{"compound": "amorphous C41N31Si28 at 2.854 g/cm³", "method": "ML-r²SCAN+rVV10", "remark": "a learned potential made the glass", "ΔE_form [eV/atom]": -0.23}